strontium yttrium nitride (Sr5Y2N6) (#15) was studied in ML-r²SCAN, where its hole mass equals 2.75 m0. La2GeWO8 (#82) was studied in ML-r²SCAN, where its me* equals 3.1 m0.